Estimates, from a fitted model

Input parameters for Li8Ni2GeS8: ML-estimated ΔH_f = -1.02 eV/atom

Regarding Ce0.62La0.38O1.975, its ML-estimated formation energy is -3.75 eV/atom.

Li0.02Na1.98S5 is characterized by a room-temperature ML-estimated enthalpy of formation of -0.58 eV/atom.

Properties of MgB2F8
ML-estimated enthalpy of formation: -3.3 eV/atom

Near room temperature, the ML-estimated energy of formation of SrPt3 (space group Pm-3m) is -0.64 eV/atom.

NdNiN exhibits an ML-estimated formation enthalpy of -1.08 eV/at..

# room-temperature ML-estimated formation enthalpy for LiSrP
value = '-1.2 eV/atom'

Thanks — so Sm0.2La0.8CoO2.982 has an ML-estimated formation energy of -2.58 eV atom⁻¹, right?

> what's the room-temperature ML-estimated formation enthalpy of SiAu2?
-0.04 eV/atom

Students should remember that LiAg3S2 has an ML-estimated formation energy of -0.44 eV/atom.

Worth remembering: AgO2 has an ML-estimated formation enthalpy per atom of 0.11 eV/atom.

Ru2Se3O12 displays an ML-estimated formation energy of -0.94 eV/atom.

yeah GdMn0.1Co0.9O2.968 has an ML-estimated enthalpy of formation of -2.61 eV/at.

In what follows, the ML-estimated formation enthalpy per atom of La7O12 is taken as -3.68 eV/atom.

As discussed, the ML-estimated formation enthalpy of Sr3W2O9 is -2.72 eV/atom.